Output of a DFT surrogate for possibly hypothetical materials

## Al3Zr2La2 (space group C2/m, no. 12), neutral v_Al, Al-rich
ML-r2SCAN results
E_form: 2.1 eV

## RhAl15Ge16O48 (space group P312, no. 149), neutral v_O, O-rich
ML-r2SCAN results
E_form: 4.1 eV

## RuRhB (space group Pmma, no. 51), neutral v_Rh, Rh-rich
ML-r2SCAN results
E_form: 1.9 eV

## YSeO3Cl (space group P21/m, no. 11), neutral v_Cl, Cl-rich
ML-r2SCAN results
E_form: 4.5 eV

## Pt5PdTe12 (space group C2/m, no. 12), neutral v_Pd, Pd-rich
ML-r2SCAN results
E_form: 2.0 eV

## Ca9As2Se6 (space group Cmcm), neutral Se vacancy, Se-rich
ML-r2SCAN results
E_form: 5.0 eV

## Ti3PdAu (space group I4mm), neutral Ti vacancy, Ti-rich
ML-r2SCAN results
E_form: 2.3 eV

## Ba8N2S (space group C2/m, no. 12), neutral v_N, N-rich
ML-r2SCAN results
E_form: 2.0 eV

## PdMg (space group P-6m2, no. 187), neutral v_Mg, Mg-rich
ML-r2SCAN results
E_form: 1.9 eV

## Co3Ra2O8 (space group C2/m, no. 12), neutral v_O, O-rich
ML-r2SCAN results
E_form: 1.6 eV

## Dy3Zr9Cr4N7 (space group Amm2), neutral N vacancy, N-rich
ML-r2SCAN results
E_form: 3.9 eV

## Na2MgTcSe4 (space group P41212), neutral Se vacancy, Se-rich
ML-HSE06 results
E_form: 2.6 eV

## YMgZn5 (space group Pnma), neutral Mg vacancy, Mg-rich
ML-r2SCAN results
E_form: 1.2 eV

## Ga2SbP (space group I-42d), neutral Ga vacancy, Ga-rich
ML-r2SCAN results
E_form: 3.1 eV

## Au3Ir4Ni2Zn3Mg4 (space group Ama2, no. 40), neutral v_Mg, Mg-rich
ML-r2SCAN results
E_form: 2.4 eV

## Mg2Co2AgZn5 (space group P4/mbm), neutral Co vacancy, Co-rich
ML-r2SCAN results
E_form: 0.3 eV

## Ba2Li9Ca4NbSb2O18 (space group P-1), neutral Ca vacancy, Ca-rich
ML-r2SCAN results
E_form: 9.2 eV

## Cu3Mn2Zr9C (space group P-3m1, no. 164), neutral v_C, C-rich
ML-r2SCAN results
E_form: 2.3 eV

## Y6Mn2Ga (space group Immm), neutral Mn vacancy, Mn-rich
ML-r2SCAN results
E_form: 0.8 eV

## Pd3SnNiNbCa4 (space group P3m1, no. 156), neutral v_Ni, Ni-rich
ML-r2SCAN results
E_form: 1.0 eV

## Co6Mn5Ge (space group Immm, no. 71), neutral v_Co, Co-rich
ML-r2SCAN results
E_form: 1.9 eV

## NiSrF4 (space group Cmc21, no. 36), neutral v_F, F-rich
ML-r2SCAN+U results
E_form: 5.5 eV

## TaNd3N4 (space group C2/c, no. 15), neutral v_N, N-rich
ML-r2SCAN results
E_form: 3.6 eV

## ScHf2AlC (space group P4/mmm), neutral C vacancy, C-rich
ML-r2SCAN results
E_form: 2.4 eV